formula & symmetry & system & theory & result \\
\hline
Y3Nb9Ni3AsS20 & Pmm2 & (010) surface & an ML model of the study of adsorption in HSE06+D4 (starting from r2SCAN's structures) & energy change on hydrogen adsorption using the HSE06 hybrid functional with Grimme's D4 dispersion -0.5 eV \\
orthorhombic CuGaZr(010) & Imm2 & - & ML-RPBE & RPBE-calculated nitrogen adsorption energy ΔE_N* -1.7 eV \\